Estimates for ideal, clean interfaces

Q: What does ML-predicted r²SCAN+rVV10 give for Im-3m Li(100) on Im-3m Na(100)?
A: The work of separation is 0.55 J/m².

Q: What does ML-predicted r²SCAN+rVV10 give for NiB(111)/GeSe(100) (remark: this method failed a lab check: work of separation)?
A: The work of separation is 0.65 J/m².

Q: What does ML-predicted r²SCAN+rVV10 give for ZrTe(10-10)/Pt5Se4(001)?
A: The work of separation is 0.69 J/m².

Task: estimate the ML-predicted r²SCAN+rVV10 result for Al(110)/ZnWO4(110) (remark: this method failed a lab check: work of separation).
Answer: work of separation 1.73 J/m²

Q: What does ML-predicted r²SCAN+rVV10 give for Au(100)/CsAu(110) (remark: this method failed a lab check: work of separation)?
A: The work of separation is 1.22 J/m².

Task: estimate the ML-predicted r²SCAN+rVV10 result for YF3(010)/MnO2(110).
Answer: work of separation 0.74 J/m²

Task: estimate the ML-predicted r²SCAN+rVV10 result for TlInSe2(100)/GeS2(001).
Answer: work of separation 0.19 J/m²

Q: What does ML-predicted r²SCAN+rVV10 give for Al(111)/CuAl2(211)?
A: The work of separation is 2.15 J/m².

Task: estimate the ML-predicted r²SCAN+rVV10 result for In(101)/CrO2(101).
Answer: work of separation 1.25 J/m²

Q: What does ML-predicted r²SCAN+rVV10 give for HfIr3(100)/cubic LaAlO3(100) (remark: this method failed a lab check: work of separation)?
A: The work of separation is 2.96 J/m².

Q: What does ML-predicted r²SCAN+rVV10 give for Cd(10-10)/AgGaS2(103) (remark: this method failed a lab check: work of separation)?
A: The work of separation is 0.9 J/m².

Q: What does ML-predicted r²SCAN+rVV10 give for Pd7Se2(001)/Pd3Te2(010)?
A: The work of separation is 2.23 J/m².

Task: estimate the ML-predicted r²SCAN+rVV10 result for R-3m Bi3Se4(0001) on P63/mmc NiSb(0001).
Answer: work of separation 1.86 J/m²

Task: estimate the ML-predicted r²SCAN+rVV10 result for YPO4(110)/ScAl3N4(010) [wurtzite (11-20)].
Answer: work of separation 0.98 J/m²

Task: estimate the ML-predicted r²SCAN+rVV10 result for SnO2(110)/Ba3P14(010).
Answer: work of separation 1.26 J/m²

Task: estimate the ML-predicted r²SCAN+rVV10 result for the zircon-type HfSiO4(100)–Ca(111) interface (remark: this method failed a lab check: a work of adhesion's change between two substrates).
Answer: work of separation 1.34 J/m²

Task: estimate the ML-predicted r²SCAN+rVV10 result for Bi(0001) on HfO2(100) (polar orthorhombic hafnia structure) (remark: this method failed a lab check: a work of adhesion's change between two substrates).
Answer: work of separation 0.38 J/m²

Q: What does ML-predicted r²SCAN+rVV10 give for VNi3(101)/KPrO2(10-14) (remark: this method failed a lab check: work of separation)?
A: The work of separation is 1.3 J/m².

Task: estimate the ML-predicted r²SCAN+rVV10 result for Pt(111)/PbS(100) (remark: this method failed a lab check: work of separation).
Answer: work of separation 1.85 J/m²

Q: What does ML-predicted r²SCAN+rVV10 give for Ge(110)/GaP(100)?
A: The work of separation is 1.58 J/m².

Q: What does ML-predicted r²SCAN+rVV10 give for ThN(100)/Pb(100)?
A: The work of separation is 1.51 J/m².

Q: What does ML-predicted r²SCAN+rVV10 give for NbAs(103)/BaMg2P2(0001) (remark: this method failed a lab check: work of separation)?
A: The work of separation is 1.07 J/m².

Q: What does ML-predicted r²SCAN+rVV10 give for NbIr(110)/Si(100) (remark: this method failed a lab check: work of separation)?
A: The work of separation is 4.94 J/m².

Q: What does ML-predicted r²SCAN+rVV10 give for Pm-3m CsPbF3(100) on P42/nmc ZrO2(001)?
A: The work of separation is 0.71 J/m².